# A fitted model's guesses for possibly hypothetical materials (not calculations)

With ML-HSE06 hybrid DFT, we obtain for C₁₄H₁₄ClN₃O (space group No. 2) a predicted E_gap of 3.66 eV.
With ML-HSE06 hybrid DFT, we obtain for Na₉SrTa₃MnO₁₄ (space group No. 2) a predicted E_gap of 3.68 eV.
With ML-HSE06 hybrid DFT, we obtain for Hf₂Ni₆RuO₁₂ (space group No. 71) a predicted E_gap of 2.01 eV.
With ML-HSE06 hybrid DFT, we obtain for LuYTe₃ (space group No. 63) a predicted E_gap of 0.54 eV.
Calculations on LaBaGaTe₄ (space group No. 23) with ML-DD-r²SCANH with spin-orbit coupling yield a predicted E_gap of 1.11 eV.
With ML-HSE06+D3, we obtain for Ti₈OsCu₂S (space group No. 47) a predicted E_gap of 0.00 eV.
With ML-HSE06 hybrid DFT, we obtain for Ho6TlGaS12 (space group P21) (remark: 4f levels left out) a predicted E_gap of 2.00 eV.
Calculations on KCd₃Cl₇·4H₂O (space group No. 11) with ML-HSE06 hybrid DFT yield a predicted E_gap of 4.83 eV.
With ML-HSE06 hybrid DFT, we obtain for Li₅AlP₄O₁₅ (space group No. 60) a predicted E_gap of 7.16 eV.
Calculations on Na₂ZrAlAgSe₅ (space group No. 11) with ML-G0W0 with spin-orbit coupling yield a predicted E_gap of 1.34 eV.
Calculations on MgSc₂ZnInBiS₅ (space group No. 1) with ML-G0W0 with spin-orbit coupling yield a predicted E_gap of 1.41 eV.
Calculations on Te₂SeO₇ (space group No. 31) with ML-HSE06 with spin-orbit coupling yield a predicted E_gap of 4.47 eV.
With ML-HSE06 hybrid DFT, we obtain for Rb3CuGe7B9 (space group I-42m) a predicted E_gap of 0.25 eV.
With ML-HSE06 hybrid DFT, we obtain for Au₇P₃ (space group No. 194) a predicted E_gap of 0.00 eV.
Calculations on AgSnSeS₂ (space group No. 12) with ML-HSE06 hybrid DFT yield a predicted E_gap of 0.00 eV.
Calculations on C₁₃H₁₁ClF₃NO₂ (space group No. 2) with ML-HSE06 hybrid DFT yield a predicted E_gap of 4.11 eV.
Calculations on P₂OS₂ (space group No. 129) with ML-HSE06 hybrid DFT yield a predicted E_gap of 0.30 eV.
With ML-HSE06 hybrid DFT, we obtain for K4Re6(CN)4Se9 (space group P-1) a predicted E_gap of 1.72 eV.
With ML-HSE06 hybrid DFT, we obtain for Tm4Cd3SiAg2S12 (space group P-1) (remark: 4f levels left out) a predicted E_gap of 2.78 eV.
Calculations on Mg₃VFe₄ (space group No. 31) with ML-HSE06 hybrid DFT yield a predicted E_gap of 0.00 eV.
Calculations on Li₂CaCeCl₈ (space group No. 2) with ML-HSE06 hybrid DFT yield a predicted E_gap of 2.79 eV.
With ML-HSE06 hybrid DFT, we obtain for RhBrCl2 (space group C2/m) a predicted E_gap of 2.75 eV.
With ML-HSE06 hybrid DFT, we obtain for NaW₂SbO₈ (space group No. 164) a predicted E_gap of 4.47 eV.
Calculations on Ag₂TiO₃ (silver titanate) (space group No. 20) with ML-HSE06 hybrid DFT yield a predicted E_gap of 2.52 eV.